Estimates for ideal, clean interfaces

| Compound | Theory | Work per unit area to separate the interface into two free surfaces [J/m2] |
|---|---|---|
| Y2C(0001)/VIr3(110) junction | surrogate r2SCAN+rVV10 | 3.96 |